Rough figures, taken from calculations and perturbed at random.

Entry for Mg replacing Al or In at the interface of In0.5Al0.5As grown on InP(001) (sheet concentration of 0.72×10¹⁴ atoms/cm²): approximate r2SCAN interfacial segregation energy relative to bulk InP = about 0.0 eV.
Our approximate HSE06 estimate of the conduction-band offset (In0.25Ga0.75As minus GaAs) for the In0.25Ga0.75As/GaAs(001) interface is -0.28 eV.
The approximate r2SCAN functional places the unrelaxed W_sep for crystalline Hf3Tl on amorphous Al2O3 (remark: a learned potential made the glass) at about 3.63 J/m^2.
For Ge replacing Al or Ga at the interface of Al0.25Ga0.75As grown on GaAs(001) (sheet concentration of 1.56×10¹⁴ atoms/cm²), the energy for Ga-site substitution in the Al0.25Ga0.75As interior with respect to the main interfacial site at the approximate HSE06 level of theory is -0.03 eV.
In the case of interstitial Cu at the Ge/Si(001) interface (sheet concentration of 1.69×10¹⁴ atoms/cm²) (remark: another sort of site lies lower), the impurity energy at the interface relative to the Ge interior from approximate HSE06 is about -0.39 eV.
The migration barrier for 3D percolation obtained with approximate HSE06 for diffusion of interstitial oxygen in zinc blende ZnS (q = -2) is 1.52 eV.
[approximate r2SCAN] The diffusion activation energy Q for vacancy-mediated vanadium diffusion on the molybdenum sublattice in molybdenum (Mo) is 4.5 eV.
In the approximate r²SCAN+rVV10 with HSE06 band edges description of a HfO2(001) (Pbca)/Tl2PtCl6(100) (Fm-3m) heterostructure, the conduction-band offset (HfO2 minus Tl2PtCl6) is about 1.9 eV.
The entry for a native oxygen interstitial neighboring zirconium incorporated on the gallium sublattice in β-gallium oxide (C2/m, No. 12) records the approximate PBE0 pair binding energy (positive if bound) for (Zr_Ga–O_i)⁻¹ from Zr_Ga⁺¹ + O_i⁻² as 2.20 eV.
Within the approximate r2SCAN approximation, the charge-state transition level (−2/−3) referenced to the VBM for Mn on Ga's site next to a vacancy of Ga in wurtzite GaN (P63mc) takes the value about 2.05 eV.
For Al0.0625Ga0.9375P/Al0.6875Ga0.3125P on Al0.6875Ga0.3125P(001), the conduction-band offset (Al0.6875Ga0.3125P minus Al0.0625Ga0.9375P) at the approximate HSE06 + spin-orbit coupling level of theory is -0.51 eV.
The approximate r2SCAN functional places the pair binding energy (positive if bound) for (Zn_Ga–V_Ga)⁺¹ from Zn_Ga⁺¹ + V_Ga⁰ for a missing gallium atom neighboring zinc on the gallium site in IGZO (InGaZnO4) (P2/m, No. 10, ordered alloy phase) (remark: Zn_Ga–v_Ga(+1) can rearrange into a lower defect; the host may rearrange around Zn_Ga–v_Ga(+1); the host may rearrange around v_Ga(0); v_Ga can rearrange into a lower defect) at 1.3 eV.
This section concerns aluminum replacing silicon at site 4 (surrounded by 2 Co and 3 Si) in atomic plane 2 of sample 1 of an amorphous Co0.50Si0.50 contact on silicon, whose change in electron barrier height (ΔΦ_B,n) in approximate HSE06 + spin-orbit coupling is -0.07 eV.
The E_c − E_F at the interface for Pb(111) on Li3PO4(110) (lithiophosphate structure), according to approximate r²SCAN+rVV10 with HSE06 band edges, is about 4.64 eV.
Within the approximate r2SCAN approximation, the charge-state transition level (−3/−4) referenced to the VBM for silicon incorporated on the hafnium sublattice neighboring calcium incorporated on the hafnium sublattice in baddeleyite-type hafnium oxide (remark: some electrons of Ca_Hf–Si_Hf(-3) may be the host's own; some electrons of Ca_Hf–Si_Hf(-4) may be the host's own; Ca_Hf–Si_Hf(-4) may not be converged) takes the value 4.74 eV.
Density functional theory with approximate PBE0 puts the charge-state transition level (+7/+5) referenced to the VBM for germanium incorporated on the gallium sublattice neighboring carbon incorporated on the oxygen sublattice in β-gallium oxide (remark: the host may rearrange around C_O–Ge_Ga(+7); C_O–Ge_Ga(+7) may not be converged; C_O–Ge_Ga(+5) may not be converged; the host may rearrange around C_O–Ge_Ga(+5)) at about 0.99 eV.
